a-W$_{19.5}$Ge$_{6.2}$B$_{1.4}$O$_{72.9}$ / ML-r²SCAN (remark: a learned potential made the glass) / static dielectric constant 9.1
2L-Na$_2$Pt(OH)$_6$ / ML-r2SCAN+rVV10 (remark: this method failed a lab check) / work of separation 0.620 J/m²
monoclinic ScAl$_2$B$_6$ [C2/m, No. 12] / ML-r²SCAN / bulk modulus 185 GPa
orthorhombic TaNbAs$_2$ [Imm2, No. 44] / ML-r²SCAN / formation energy -0.72 eV/atom
rhombohedral SrHgO$_2$ [R$\bar{3}$m, No. 166] / ML-r2SCANh / electronic permittivity 3.32
rhombohedral YAsO$_3$ [R$\bar{3}$, No. 148] / ML-HSE (remark: without LO-TO splitting) / highest zone-center phonon frequency 779 cm-1
Ca3Ga2N4 [C2/c], Ga and Ca on each other's sites, charge: 0 / ML-r²SCAN / energy to exchange two nearby atoms 3.60 eV
a-Mg$_{21.2}$Al$_{17.3}$Si$_{4.8}$O$_{56.7}$ / ML-HSE (remark: a learned potential made the glass) / predicted gap with tail states 4.86 eV
triclinic Ba$_8$Sr$_8$TiCo$_3$Cu$_{12}$O$_{48}$ [P$\bar{1}$, No. 2] / ML-r²SCAN / formation energy -1.79 eV/atom
single-layer WSSe (Se side down)/PdBi$_2$ / ML-r2SCAN+rVV10 with HSE06 band edges (remark: this method failed a lab check) / electron barrier 0.66 eV
Ca2MgIn8SnIr2 [P4/mmm] / ML-r²SCAN / formation energy -0.36 eV/atom
hexagonal MgSe [P6$_3$mc, No. 186] / ML-r²SCAN / electronic permittivity 4.23
Ru3Ni4 [Cmme] / ML-GGA-PBEsol / formation energy 0.07 eV/atom
KTa$_x$Sb$_{1-x}$O$_3$ (x = 0.75)/Ba$_{0.5}$Pb$_{0.5}$Zr$_{0.75}$Ti$_{0.25}$O$_3$ heterojunction (substrate: KTa$_{0.5}$Nb$_{0.5}$O$_3$(001)) / an ML model of a dielectric-dependent hybrid + SOC (remark: this method failed a lab check) / hole barrier from the first layer into the second -1.13 eV
monoclinic BaHfS$_3$ [C2/m, No. 12], (10$\bar{1}$) face / ML-r2SCAN+rVV10 / ionization energy 5.56 eV
orthorhombic BiCuSe$_2$ [Pnma, No. 62], (001) face / ML-r2SCAN+rVV10 / ionization energy 5.30 eV
SrCa2F [Fd-3m] / ML-r2SCAN+rVV10, from the Fermi surface / mean plasma frequency 2.36 eV
orthorhombic PrNd$_2$Zn$_3$P$_3$O$_3$ [Pnma, No. 62] / ML-GW (G0W0@r2SCAN) (remark: 4f levels left out) / predicted band gap 1.59 eV
NbB(010) [Cmcm]/BaTiO$_3$(010) [Amm2] junction / ML-r2SCAN+rVV10 (remark: this method failed a lab check) / work of separation 2.19 J/m²
monoclinic Na$_2$LaBiSe$_4$ [P2/m, No. 10] / ML-r2SCAN+rVV10 / formation energy -1.42 eV/atom
monoclinic BaY$_2$Ge$_2$O$_8$ [P2$_1$/c, No. 14], Y-on-Ba antisite defect (Y$_{Ba}$) / ML-r2SCAN with HSE06 band edges (remark: further charges may be stable) / transition level above valence band (+1/0) 4.79 eV
trigonal NiAuSn$_2$Bi$_4$ [P3m1, No. 156] / ML-r2SCAN+rVV10 / shear modulus 17.5 GPa
Sr$_{0.5}$Pb$_{0.5}$Ti$_{0.25}$Ge$_{0.75}$O$_3$/BaTiO$_3$ heterojunction (substrate: LaGa$_{0.5}$Sc$_{0.5}$O$_3$(001)) / an ML model of a dielectric-dependent hybrid + SOC (remark: this method failed a lab check) / electron barrier from the first layer into the second -0.41 eV
amorphous Si61Zr20Ti19 oxide / ML-r2SCAN+rVV10 (remark: a learned potential made the glass) / formation energy -3.14 eV/atom